Machine-learning estimates, not calculations

Task: estimate the ML-r2SCAN+rVV10 result for a neodymium gallate (110)/lead fluoride (111) junction.
Answer: separation work 1.11 J/m2

Q: What does ML-r2SCAN+rVV10 give for an YZn(111)/barium fluoride (110) junction (remark: this method failed a lab check: work of separation)?
A: The separation work is 1.18 J/m2.

Task: estimate the ML-r2SCAN+rVV10 result for a Ta5B6(010)/niobium phosphide (101) junction.
Answer: separation work 3.92 J/m2

Task: estimate the ML-r2SCAN+rVV10 result for a scandium monogermanide (001)/Ta3S2(010) junction.
Answer: separation work 0.98 J/m2

Q: What does ML-r2SCAN+rVV10 give for a Nb5Te4(100)/YIr2(110) junction?
A: The separation work is 1.6 J/m2.

Q: What does ML-r2SCAN+rVV10 give for Pm-3m YPt3(110) on P63/mmc Hf2S(10-10)?
A: The separation work is 3.84 J/m2.

Task: estimate the ML-r2SCAN+rVV10 result for P63mc ZnS(10-10) [4H polytype] on Pnma ThS2(001).
Answer: separation work 0.7 J/m2

Q: What does ML-r2SCAN+rVV10 give for a Ti3AlN(110)/pentatantalum trisilicide (110) junction?
A: The separation work is 4.25 J/m2.

Q: What does ML-r2SCAN+rVV10 give for I-42d MgGeAs2(110) on Fd-3m Ge(111)?
A: The separation work is 1.33 J/m2.

Q: What does ML-r2SCAN+rVV10 give for a strontium(10-10)/dinickel silicide (101) junction?
A: The separation work is 2.25 J/m2.

Q: What does ML-r2SCAN+rVV10 give for an arsenic trisulfide (010)/SrAgP(0001) junction?
A: The separation work is 0.86 J/m2.

Task: estimate the ML-r2SCAN+rVV10 result for a tantalum diboride (10-11)/Pd3S(001) junction.
Answer: separation work 2.85 J/m2

Q: What does ML-r2SCAN+rVV10 give for a hexagonal cadmium selenide (10-10)/barium hydride bromide (001) junction?
A: The separation work is 0.35 J/m2.

Task: estimate the ML-r2SCAN+rVV10 result for a titanium silicon carbide (0001)/CuBSe2(103) junction (remark: this method failed a lab check: work of separation).
Answer: separation work 3.06 J/m2

Q: What does ML-r2SCAN+rVV10 give for a thorium monotelluride (111)/CaO2H2(0001) junction (remark: this method failed a lab check: work of separation)?
A: The separation work is 0.84 J/m2.

Q: What does ML-r2SCAN+rVV10 give for La(001) on YPO4(100) (zircon structure) (remark: this method failed a lab check: a work of adhesion's change between two substrates)?
A: The ideal work of separation (W_sep) is 1.13 J/m2.

Task: estimate the ML-r2SCAN+rVV10 result for a thorium(111)/platinum ditelluride (0001) junction.
Answer: separation work 1.77 J/m2

Task: estimate the ML-r2SCAN+rVV10 result for a CoGa(111)/LaRu2(111) junction.
Answer: separation work 3.18 J/m2

Q: What does ML-r2SCAN+rVV10 give for a LaMg(110)/Sr3GeO(100) junction (remark: this method failed a lab check: work of separation)?
A: The separation work is 0.7 J/m2.

Task: estimate the ML-r2SCAN+rVV10 result for a PrMg(110)/barium orthovanadate (0001) junction (remark: this method failed a lab check: work of separation).
Answer: separation work 0.61 J/m2

Task: estimate the ML-r2SCAN+rVV10 result for Fm-3m LiF(100) on Pa-3 RuTe2(110).
Answer: separation work 0.2 J/m2

Q: What does ML-r2SCAN+rVV10 give for Pnna BiNbO4(010) on P63/mmc MoSe2(0001)?
A: The separation work is 0.27 J/m2.

Q: What does ML-r2SCAN+rVV10 give for a diplatinum silicide (112)/zirconium molybdate (001) junction (remark: this method failed a lab check: work of separation)?
A: The separation work is 0.77 J/m2.

Task: estimate the ML-r2SCAN+rVV10 result for a terbium monotelluride (100)/boron arsenate (100) junction (remark: this method failed a lab check: work of separation).
Answer: separation work 1.43 J/m2